compound	symmetry	functional	hole mass [m_e]
Ca1 Mn1 O8 Se2	C2/m	ML-r²SCAN	9.5
Mg1 Ni1 O6 Ti2	R3	ML-r²SCAN	9.9
Cd1 Cl4 H2	Fddd	ML-r²SCAN	2.97
FrK2HgH5	I4/mcm	ML-r²SCAN	1.06